Learned estimates of DFT results for known or invented materials (not calculations):

cubic Sr3BiN(110) covered by hexagonal ThNi2(10-11)
functional: ML-r²SCAN+rVV10 with HSE06 band edges
remark: this method failed a lab check
hole barrier: 0.4 eV

orthorhombic Y2Cu3Pd2B4 [Fmmm]
functional: ML-r2SCAN meta-GGA
cohesive energy: 5.2 eV/atom

monoclinic AlTl2Ga2B3S10 [P21/c]
functional: ML-r2SCAN meta-GGA
hole polaron mass: 5 m_e

Sr7SnP6 [Ibam]
functional: ML-r²SCAN+rVV10
hole density of states mass: 1.6 m_e

tetragonal Mo3Ru3Mn2 [I-4m2]
functional: ML-r2SCAN meta-GGA
absorption of a small sphere in water (700 to 1350 nm): 2.8 μm²/μm³

tetragonal YMoCrO [P4/nmm]
functional: ML-r2SCAN meta-GGA
unscreened plasma energy of free electrons: 3.2 eV

rhombohedral La4PTe3 [R-3m]
functional: ML-r²SCAN+rVV10
elastic constant (C11): 104 GPa

rhombohedral TlGaS2 (thallium gallium disulfide) [R-3m]
functional: ML-r²SCAN+rVV10
vibrational free energy (600 K): -187 meV/atom

cubic VN(100) on a Co2LuAl(111) (Fm-3m) substrate, fit 2
functional: ML-r²SCAN+rVV10
contact potential: -0.1 eV

tetragonal Nb5VSn2 [P-4m2]
functional: ML-r2SCAN meta-GGA
reflectance (633 nm): 57 %

Ca5Ge2O8 [I4/mmm]
functional: ML-r2SCAN meta-GGA
vibrational free energy (50 K): 59 meV/atom

tetragonal MgGa2Po4 [I-4]
functional: ML-HSE06 hybrid DFT
estimated least direct gap: 1.1 eV

MgCu4ZnBa2 [P4/mmm]
functional: ML-r2SCAN meta-GGA
elastic constant (C33): 51 GPa

rhombohedral Fe2ZnC [R3m], neutral carbon monovacancy, under carbon-rich conditions
functional: ML-r2SCAN meta-GGA
unrelaxed formation energy: 0.8 eV

LiCdTeCl [I212121]
functional: ML-r²SCAN+rVV10
zero point energy: 30 meV/atom

W3Co [Immm]
functional: ML-r2SCAN meta-GGA
resistivity times mean free path along best axis: 9 ×10⁻¹⁶ Ω m²

Zr3NiIr2O2Al [Amm2]
functional: ML-r2SCAN meta-GGA
resistivity times mean free path: 20 ×10⁻¹⁶ Ω m²

TiN(001) bonded to Ca-terminated CaSnO3(010)
functional: ML-r²SCAN+rVV10
remark: this method failed a lab check
contact angle: 113 degrees

hexagonal MgSn2 [P6/mmm]
functional: ML-r2SCAN meta-GGA
longitudinal sound speed: 3.2 km/s

tetragonal La5Pd4Au [P4/mmm]
functional: ML-r2SCAN meta-GGA
plasmonic quality −ε1/ε2 at 633 nm: 0.0

monoclinic TlLiPu2Cl8 [P2/m]
functional: ML-r²SCAN+rVV10 shifted to the HSE06 gap
direct absorption at 589 nm: 0 per μm

monoclinic Cu2SnPS4F [P21/c]
functional: ML-r²SCAN+rVV10
highest longitudinal phonon frequency at gamma: 648 cm-1

rhombohedral Pd3RhTe6 [R3]
functional: ML-r2SCAN meta-GGA
highest plasma frequency: 3.4 eV

monoclinic La2As3RuN6 [P21/m]
functional: ML-r2SCAN meta-GGA
states at Fermi level: 0.16 per eV per atom

hexagonal Ca3Zn4P2 [P-62m]
functional: ML-r2SCAN meta-GGA
states at Fermi level: 0.17 per eV per atom

BaPr2Lu2O7 [P21]
functional: ML-r2SCAN meta-GGA
birefringence: 0.03

trigonal MgBr2(0001) on a cubic ZrRu(110) substrate
functional: ML-r²SCAN+rVV10
shortest distance across: 3.0 Å

monoclinic P2TeO8 [C2/m]
functional: ML-r²SCAN+rVV10
estimated least direct gap: 2.6 eV

monoclinic AgY3O6 [P21/c]
functional: ML-r2SCAN meta-GGA
r2SCAN gap without the coupling: 1.5 eV

Sc2WN4 [Pnma]
functional: ML-r²SCAN with spin–orbit coupling
conduction spin splitting: 0 meV

orthorhombic KLi2NbSe4 [Ama2], chlorine substituting for selenium
functional: ML-HSE06 hybrid DFT
remark: further charges may be stable
transition level below conduction band (0/-1): 0.1 eV

tetragonal Ca2IClF2 [P4mm]
functional: ML-r²SCAN+rVV10 shifted to the HSE06 gap
direct absorption at 589 nm: 0 per μm